Neural-network predictions (not simulated directly)

With ML-DFT (r2SCAN), we obtain for monoclinic Ir5 Nb12 Re20 Rh8 [Cm, no. 8] a N(EF) of 0.63 per eV per atom.
Calculations on orthorhombic In1 Mg4 Ni6 Rh6 Zn1 [Amm2, no. 38] with ML-DFT (r2SCAN) yield an ε″ (interband, 1.5 eV) of 28.0.